Surrogate-model predictions

| Formula | Symmetry | System | Functional | Migration barrier [eV] |
|---|---|---|---|---|
| GaP | F-43m | Ru migration by the interstitial mechanism, zinc-blende, charge 0 | ML-estimated DFT-r2SCAN | 0.93 |
| ZrO₂ | #14 | vacancy-assisted diffusion of substitutional Ca on Zr sites, monoclinic, net charge -6 | ML-predicted DFT-r2SCAN | 2.51 |